* Mg$_2$Rh$_2$Y (P4/mbm), (221) surface plane: ML-RPBE DFT-RPBE adsorption energy E$_{ads}$ of O -1.5 eV
* interface between Pd(001) and MgF$_2$(101) (rutile type): ML-r²SCAN+rVV10 with HSE06 band edges Φ$_{Bn}$ 3.8 eV
* O solute in hcp Co at 900 K: ML-r2SCAN free energy of grain boundary segregation -0.8 eV
* AcLiMo$_2$O$_8$ (I-4): ML-r2SCAN electron effective mass m* 2.7 m_0
* As$_2$Ge$_2$HfNi$_4$Sr (P4/mmm): ML-r2SCAN bulk modulus K 96 GPa
* HfSc$_2$Se$_4$ (C2/m): ML-r2SCAN bulk modulus K 65 GPa
* amorphous SiO2/HfO2 with an oxide layer of 50% Al and 50% P: ML-r2SCAN (remark: a learned potential made the glass; this method failed a lab check; the HfO2 is largely crystalline) threshold voltage shift ΔV$_{th}$ -0.10 V
* Li2Ti3Al2AuIn3 (Imm2), (110) surface: ML-r2SCAN vacuum work function 3.8 eV
* Ni$_{12}$Ti$_3$Zn (P4/mmm), (101) surface plane: ML-r2SCAN surface formation energy 2.6 J/m²
* FrBa2Nb3O10 (P4/mmm): ML-r2SCAN predicted bandgap 1.9 eV
* Er$_3$NaP$_2$S$_{11}$Ti (P31m): ML-r²SCAN+rVV10 heat of formation -1.5 eV per atom
* melt-quenched amorphous Ti$_{0.55}$Sn$_{0.38}$Nb$_{0.07}$O$_{2.03}$: ML-r²SCAN+rVV10 (remark: a learned potential made the glass) Young's modulus of elasticity 120 GPa
* monolayer WS2 on PtTe2: ML-r²SCAN+rVV10 unrelaxed work of adhesion 0.3 J/m²
* CaMn4C3 (P4/mmm), (113) surface: ML-r2SCAN surface formation energy 1.5 J/m²
* Sr2CuCrO3S (P4/nmm): ML-r2SCAN average linear thermal expansivity at T = 300 K 14 ppm/°C
* Ca6LuAl9Ga3P17 (P1): ML-r2SCAN heat of formation -0.9 eV per atom
* Ba$_6$O$_{18}$SiSn$_5$ (P-3m1): ML-HSE06 heat of formation -2.3 eV per atom
* junction between PbSn$_x$Ti$_{1-x}$O$_3$ (x = 0.25) and SrZr$_x$Ti$_{1-x}$O$_3$ (x = 0.5) on a (001) Sr$_{0.5}$Pb$_{0.5}$HfO$_3$ substrate: an ML model of a dielectric-dependent hybrid with spin–orbit coupling (remark: this method failed a lab check) barrier height for holes going from the first layer to the second layer 1.0 eV
* Fe$_{10}$HfMg$_4$ScW$_4$ (P4mm): ML-r2SCAN bulk modulus K 115 GPa
* alpha-AlCl4Cu, H_i: ML-r²SCAN with HSE06 band edges (remark: further charges may be stable) trap level E$_t$ − E$_v$ (+/0) 1.3 eV
* Ir (Fm-3m), dilute Ta impurity: ML-r2SCAN solution energy relative to the elemental solute -2.3 eV
* Al$_3$Ca$_2$Ga$_6$Ru$_2$TiZn (P-43m): ML-r2SCAN bulk modulus K 95 GPa
* Au$_2$Yb (I4/mmm), (001) surface plane: ML-RPBE DFT-RPBE adsorption energy E$_{ads}$ of O 0.8 eV
* interface between CuAu(101) and WSi$_2$(110) (molybdenum disilicide type): ML-r²SCAN+rVV10 (remark: this method failed a lab check) work of separation (WoS) 2.8 J/m²
* junction between In$_{0.375}$Ga$_{0.625}$As$_{0.8125}$Sb$_{0.1875}$ and In$_x$Al$_{1-x}$As (x = 0.4375) on a (001) In$_{0.375}$Al$_{0.625}$As substrate: ML-HSE06 with spin–orbit coupling (remark: this method failed a lab check) barrier height for holes going from the first layer to the second layer 0.6 eV
* AlN$_6$Ta$_3$ (Pnma): ML-r2SCAN electronic dielectric constant 10
* melt-quenched amorphous Mg$_{0.5}$Ti$_{0.28}$Si$_{0.22}$O$_{1.5}$: ML-r²SCAN+rVV10 (remark: a learned potential made the glass) mass density 3.2 g/cc
* As$_2$MoO$_6$ (C2/m): ML-r²SCAN+U and HSE06 static dielectric constant 14
* I41/amd In2S3(001) on P-4m2 Si3Ge(110) [diamond structure (100)]: ML-r²SCAN+rVV10 with HSE06 band edges barrier height for holes going from the film to the substrate -1.4 eV
* AlAs/Al0.625Ga0.375As0.25Sb0.75 on GaAs(001): ML-HSE06 with spin–orbit coupling (remark: this method failed a lab check) barrier height for electrons going from the first layer to the second layer 0.0 eV
* AlMgSc (Pnma): ML-r2SCAN bulk modulus K 64 GPa
* Fm-3m HoAs(100) on R-3m RbLaS2(10-14), fit 2: ML-r²SCAN+rVV10 with HSE06 band edges (remark: this method failed a lab check; 4f levels left out) Φ$_{Bn}$ 1.1 eV